# Predictions of a model fitted to DFT for real and hypothetical materials

## Al0.75Ga0.25As0.375P0.4375Sb0.1875/SiGe (Ge fraction 0.5), (001) orientation, at the in-plane lattice constant of InAs
ML-HSE06 + spin-orbit coupling results
remark: this method failed a lab check
conduction band offset Ec(Si0.5Ge0.5) − Ec(Al0.75Ga0.25As0.375P0.4375Sb0.1875): -0.5 eV

## SiGe (Ge fraction 0.25)/InAlAs (In fraction 0.25), (001) orientation, at the in-plane lattice constant of InP
ML-HSE06 + spin-orbit coupling results
remark: this method failed a lab check
conduction band offset Ec(In0.25Al0.75As) − Ec(Si0.75Ge0.25): 0.8 eV

## InGaSb (In fraction 0.375)/AlAsSb (Sb fraction 0.875), (001) orientation, at the in-plane lattice constant of GaSb
ML-HSE06 + spin-orbit coupling results
remark: this method failed a lab check
conduction band offset Ec(AlAs0.125Sb0.875) − Ec(In0.375Ga0.625Sb): 0.5 eV

## AlAsSb (Sb fraction 0.75)/AlGaSb (Al fraction 0.3125), (001) orientation, at the in-plane lattice constant of In0.25Ga0.75Sb
ML-HSE06 + spin-orbit coupling results
remark: this method failed a lab check
conduction band offset Ec(Al0.3125Ga0.6875Sb) − Ec(AlAs0.25Sb0.75): -0.1 eV

## In0.75Ga0.25As0.9375P0.0625/In0.1875Al0.8125P on In0.25Al0.75P(001)
ML-HSE06 + spin-orbit coupling results
remark: this method failed a lab check
conduction band offset Ec(In0.1875Al0.8125P) − Ec(In0.75Ga0.25As0.9375P0.0625): 0.4 eV

## In0.0625Ga0.9375As0.625P0.375/aluminum phosphide, (110) orientation, at the in-plane lattice constant of Ge
ML-HSE06 + spin-orbit coupling results
remark: this method failed a lab check
conduction band offset Ec(AlP) − Ec(In0.0625Ga0.9375As0.625P0.375): -0.3 eV

## AlAsSb (Sb fraction 0.75)/InAlAs (In fraction 0.1875), (001) orientation, at the in-plane lattice constant of In0.25Ga0.75Sb
ML-HSE06 + spin-orbit coupling results
remark: this method failed a lab check
conduction band offset Ec(In0.1875Al0.8125As) − Ec(AlAs0.25Sb0.75): -0.4 eV

## SiGe (Ge fraction 0.34375)/ZnSeTe (Te fraction 0.4375), (001) orientation, at the in-plane lattice constant of AlAs
ML-HSE06 + spin-orbit coupling results
remark: this method failed a lab check
conduction band offset Ec(ZnSe0.5625Te0.4375) − Ec(Si0.65625Ge0.34375): 0.6 eV

## InGaAs (In fraction 0.25)/MgSSe (Se fraction 0.1875), (110) orientation, at the in-plane lattice constant of GaAs
ML-HSE06 + spin-orbit coupling results
remark: this method failed a lab check
conduction band offset Ec(MgS0.8125Se0.1875) − Ec(In0.25Ga0.75As): 0.7 eV

## AlGaN (Al fraction 0.875)/MgZnO (Mg fraction 0.1875), (0001) orientation, at the in-plane lattice constant of GaN
ML-HSE06 + spin-orbit coupling results
remark: this method failed a lab check
conduction band offset Ec(Mg0.1875Zn0.8125O) − Ec(Al0.875Ga0.125N): -1.3 eV

## ZnTe/GaAs0.25Sb0.75 on GaSb(001)
ML-HSE06 + spin-orbit coupling results
remark: this method failed a lab check
conduction band offset Ec(GaAs0.25Sb0.75) − Ec(ZnTe): -0.9 eV

## InAsP (P fraction 0.8125)/InGaSb (In fraction 0.5625), (110) orientation, at the in-plane lattice constant of InP
ML-HSE06 + spin-orbit coupling results
remark: this method failed a lab check
conduction band offset Ec(In0.5625Ga0.4375Sb) − Ec(InAs0.1875P0.8125): 0.2 eV

## In0.375Al0.4375Ga0.1875As0.4375Sb0.5625/InAlAs (In fraction 0.1875), (001) orientation, at the in-plane lattice constant of GaSb
ML-HSE06 + spin-orbit coupling results
remark: this method failed a lab check
conduction band offset Ec(In0.1875Al0.8125As) − Ec(In0.375Al0.4375Ga0.1875As0.4375Sb0.5625): 0.0 eV

## In0.0625Al0.25Ga0.6875As/In0.5Al0.25Ga0.25P, (001) orientation, at the in-plane lattice constant of GaAs
ML-HSE06 + spin-orbit coupling results
remark: this method failed a lab check
conduction band offset Ec(In0.5Al0.25Ga0.25P) − Ec(In0.0625Al0.25Ga0.6875As): 0.1 eV

## gallium arsenide/SiSn (Sn fraction 0.09375), (001) orientation, at the in-plane lattice constant of GaAs
ML-HSE06 + spin-orbit coupling results
remark: this method failed a lab check
conduction band offset Ec(Si0.90625Sn0.09375) − Ec(GaAs): -0.4 eV

## In0.3125Al0.25Ga0.4375As0.25P0.75/Hg0.1875Zn0.1875Mg0.625S, (001) orientation, at the in-plane lattice constant of ZnSe
ML-HSE06 + spin-orbit coupling results
remark: this method failed a lab check
conduction band offset Ec(Hg0.1875Zn0.1875Mg0.625S) − Ec(In0.3125Al0.25Ga0.4375As0.25P0.75): -0.5 eV